Machine-learning estimates (not first-principles results).

When the (111) face of cubic CdPbCs₂Br₆ (Fm-3m) is calculated with ML-r2SCAN+rVV10, the ionization potential (IP) is 5.9 eV.
We ran ML-r2SCAN meta-GGA on the (100) face of orthorhombic ordered In₀.₅Al₀.₅Sb (Pna2₁) and found that its ionization potential (IP) is 4.9 eV.